Crystal	Symmetry	Case	Functional	Result
tetragonal CaAuGa₅	#123	(102) surface plane	ML-RPBE	RPBE-calculated hydrogen adsorption energy ΔE_H* 0.16 eV
orthorhombic YMgGa₂Ni₂	#44	(011) surface plane	ML-RPBE	RPBE-calculated carbon adsorption energy ΔE_C* 2.24 eV
hexagonal B₅Ta₃O₁₃	#176	(0001) surface plane	ML-r2SCAN meta-GGA	r²SCAN adsorption energy of H₂O -1.33 eV
rhombohedral Zr₃B	#167	(0001) surface plane	an ML model of the study of adsorption in HSE06+D4 (starting from r2SCAN's structures)	CO adsorption energy (HSE06+D4) -3.72 eV
cubic In₃ScO₄	#221	(110) surface plane	an ML model of the study of adsorption in HSE06 (starting from r2SCAN's structures)	S adsorption energy (HSE06) -0.14 eV
rhombohedral RhGa	#148	(112̄0) surface plane	ML-RPBE	RPBE-calculated oxygen adsorption energy ΔE_O* 0.71 eV
orthorhombic Mg₁₄ZrBi	#38	(102) surface plane	an ML model of the study of adsorption in HSE06 (starting from r2SCAN's structures)	O adsorption energy (HSE06) -2.29 eV
monoclinic HfTi₉Tc₂Sn₂	#6	(111̄) surface plane	an ML model of the study of adsorption in HSE06+D4 (starting from r2SCAN's structures)	adsorption energy ΔE_H calculated with HSE06+D4 -1.42 eV
rhombohedral Zr₃TaC₂O₂	#166	(011̄8) surface plane	ML-RPBE	RPBE E_ad(CO) -1.47 eV
orthorhombic La₂Sc₃Ni₅	#25	(102) surface plane	ML-RPBE	RPBE E_ad(CO) -1.96 eV
tetragonal CuIn₃O₆	#141	(001) surface plane	ML-RPBE	RPBE-calculated oxygen adsorption energy ΔE_O* 3.01 eV
cubic cobalt monosilicide	#198	(110) surface plane	an ML model of the study of adsorption in HSE06 (starting from r2SCAN's structures)	S adsorption energy (HSE06) -1.34 eV